Machine-learning estimates, not calculations

Calculations on P-421m BaTe3(100) on I4/mmm Ca4As2O(101) with estimated r2SCAN+rVV10 yield a work of interfacial separation of 1.06 J/m2.

With estimated r2SCAN+rVV10, we obtain for Fd-3m Ge(111) with a Pnma BaH<sub>2</sub>(001) overlayer a work of interfacial separation of 1.34 J/m2.

Calculations on a CuZn(110)/SrO-terminated SrTiO<sub>3</sub>(001) (cubic perovskite type) stack with estimated r2SCAN+rVV10 (remark: this method failed a lab check: a work of adhesion's change between two substrates) yield a work of separation (WoS) of 0.82 J/m2.

Calculations on Pm-3n V3Sb(110) on Fm-3m Yb(111) with estimated r2SCAN+rVV10 yield a work of interfacial separation of 2.51 J/m2.